Surrogate-model predictions

formula; space group; system; method; result
monoclinic HfO2; P21/c; S_O-Y_Hf complex; estimated HSE06; complex binding energy, S_O(+2) + Y_Hf(-1) → S_O–Y_Hf(+1) 0.74 eV
rutile SnO2; P42/mnm; Al on Sn's site next to Re on Sn's site; ML-estimated HSE06; binding energy (positive if they attract) (between neutral defects) 2.65 eV